Surrogate-model predictions

Within ML-r2SCAN+rVV10, P63mc InN(10-10) on I-42d CaGeN2(110) is found to have a W_sep of 1.25 J m-2.
Pnma TiSi(110) on Pnma Sr3GeO(100) was studied in ML-r2SCAN+rVV10 (remark: this method failed a lab check: work of separation), where its W_sep equals 1.65 J m-2.